Neural-network predictions for possibly hypothetical materials.

ML-r2SCAN gives a (105) slab of tetragonal Sr₂GaO₄ [I4/mmm] a workfunction of 5.08 eV.
ML-r²SCAN with HSE06 band edges predicts that O on F's site in BaMgF4 [Cmc21] (remark: further charges may be stable) has a charge-state transition level (+1/0) referenced to the VBM of 1.90 eV.